Task: estimate the ML-r²SCAN+rVV10 result for Al₀.₅₃Ta₀.₄Zr₀.₀₇O₁.₉₃₅ glass (remark: a learned potential made the glass).
Answer: modulus of elasticity in tension 120 GPa

Q: What does ML-r²SCAN+rVV10 give for Si₀.₄₇N₀.₄₆C₀.₀₇ glass (mass density 2.488 g cm⁻³) (remark: a learned potential made the glass)?
A: The modulus of elasticity in tension is 191 GPa.